orthorhombic Ca2Au3Al4Ga2 (Cmmm, no. 65) / ML-r2SCAN / shear sound velocity: 2.24 km/s
Sc4SbTe4 (C2/m) / ML-r2SCAN / shear sound velocity: 2.53 km/s
monoclinic Sc2(CN2)3 (C2/m, no. 12) / ML-r2SCAN / shear sound velocity: 4.38 km/s
PdCoZn4 (C2/m) / ML-r2SCAN / shear sound velocity: 2.25 km/s
tetragonal Pd5SbZn (P4/mmm, no. 123) / ML-r2SCAN / shear sound velocity: 2.17 km/s
monoclinic LiSiAgHgTeSe3 (Cm, no. 8) / ML-r2SCAN+rVV10 / shear sound velocity: 1.54 km/s
triclinic NF3·3HF (P1, no. 1) / ML-r2SCAN+rVV10 / shear sound velocity: 1.70 km/s
monoclinic Si8NiPd (C2/m, no. 12) / ML-r2SCAN / shear sound velocity: 4.01 km/s
rhombohedral Sc3Hf3SnN8 (R-3m, no. 166) / ML-r2SCAN / shear sound velocity: 4.20 km/s
trigonal NbFe2Rh3 (P-3m1, no. 164) / ML-r2SCAN / shear sound velocity: 2.71 km/s
orthorhombic Sr2LaInSe5 (Cmc21, no. 36) / ML-r2SCAN+rVV10 / shear sound velocity: 2.04 km/s
rhombohedral AuIrO2 (R-3m, no. 166) / ML-r2SCAN / shear sound velocity: 1.94 km/s
orthorhombic BeGeSbBi (I212121, no. 24) / ML-r2SCAN / shear sound velocity: 2.38 km/s
trigonal YScZr2Bi4 (P-3, no. 147) / ML-r2SCAN / shear sound velocity: 2.15 km/s
tetragonal Y5Zn4Au (P4/mmm, no. 123) / ML-r2SCAN / shear sound velocity: 2.40 km/s
monoclinic RuVO5 (C2/c, no. 15) / ML-r2SCAN / shear sound velocity: 3.49 km/s
tetragonal Sm2Cu2Pb (P4/mbm, no. 127) / ML-r2SCAN / shear sound velocity: 1.83 km/s
orthorhombic CrGa2Ge (Cmcm, no. 63) / ML-r2SCAN / shear sound velocity: 2.69 km/s
monoclinic C5H5FCuN3O2 (P21/c, no. 14) / ML-r2SCAN+rVV10 / shear sound velocity: 1.94 km/s
orthorhombic ScV2Ge6 (C222, no. 21) / ML-r2SCAN / shear sound velocity: 3.84 km/s
trigonal RaMnTeO6 (P312, no. 149) / ML-r2SCAN+U / shear sound velocity: 2.77 km/s
cubic Bi2Si2O7 (Fd-3m, no. 227) / ML-r2SCAN / shear sound velocity: 3.67 km/s
cubic Cs2NaCuF6 (Fm-3m, no. 225) / ML-r2SCAN / shear sound velocity: 2.32 km/s
monoclinic CuGa2TeO6 (C2/c, no. 15) / ML-r2SCAN / shear sound velocity: 2.74 km/s
tetragonal Pd9TlSn2 (P4/mmm, no. 123) / ML-r2SCAN / shear sound velocity: 1.96 km/s
triclinic Mg3Zn12BiSb2 (P-1, no. 2) / ML-r2SCAN / shear sound velocity: 1.78 km/s
Li2ZnIn2S5 (Cm) / ML-r2SCAN / shear sound velocity: 2.46 km/s
Sr4Hf4MgSb3O14 (Im-3m) / ML-r2SCAN / shear sound velocity: 2.99 km/s
tetragonal CaBeS2 (P4122, no. 91) / ML-r2SCAN / shear sound velocity: 3.70 km/s
cubic YbZn13 (Fm-3c, no. 226) / ML-r2SCAN / shear sound velocity: 2.59 km/s
tetragonal Ga3Ni5Pd10Se6 (I4/mmm, no. 139) / ML-r2SCAN+rVV10 / shear sound velocity: 1.98 km/s
cubic TiNi4Pd (F-43m, no. 216) / ML-r2SCAN / shear sound velocity: 3.42 km/s